formula & method & remark & ρ [g/cc] \\
\hline
melt-quenched amorphous 63.7SiO2–25B2O3–11.2TiO2 (mol%) & ML-r2SCAN+rVV10 & a learned potential made the glass & 2.17 \\
melt-quenched amorphous Si0.59Al0.41O0.842N0.635 & ML-r2SCAN+rVV10 & a learned potential made the glass & 2.90 \\